| Compound | Space group | Method | Elastic shear modulus [GPa] |
|---|---|---|---|
| C10H7BF2N2O2 | P-1, No. 2 | ML-r²SCAN+rVV10 | 6.9 |
| Sm4Zr3Ti3Bi4O24 | I4/mmm, No. 139 | ML-r²SCAN | 76 |
| FeAl6 | Cmcm, No. 63 | ML-r²SCAN | 65 |
| Y6Ag9Te9Se2 | P6_3mc, No. 186 | ML-r²SCAN | 20.1 |